Estimated by a model fitted to DFT

monoclinic HfO2, complex of an Al atom occupying a Hf site and a Na interstitial
functional: ML-estimated HSE06
remark: shallow levels aren't counted
thermodynamic +1/0 level above the valence band: 0.62 eV